Estimated by a model fitted to DFT

Formula; Method; Remark; Work of separation [J/m^2]
B-terminated aluminium diboride-type AlB2(0001) with an AgMg(110) overlayer; ML-predicted r2SCAN+rVV10; this method has passed no lab check, and failed one on pairs that react; 2.4
Fd-3m MgIn2S4(100) covered by P63/mmc TiSe(10-10); ML-predicted r2SCAN+rVV10; this method failed a lab check: work of separation; 1.2
Im-3m Cr(110) on I23 Bi12SiO20(110); ML-predicted r2SCAN+rVV10; this method failed a lab check: work of separation; 3
Fm-3m Pt(100) covered by Pm-3m BaMoO3(110); ML-predicted r2SCAN+rVV10; -; 2